(021)-oriented orthorhombic Sc8TaGa3Ru11 surface (Cmcm) by ML-DFT-r2SCAN => vacuum work function 3.72 eV
(113)-oriented tetragonal La2Ga7Al surface (P-4m2) by ML-DFT-r2SCAN => vacuum work function 3.91 eV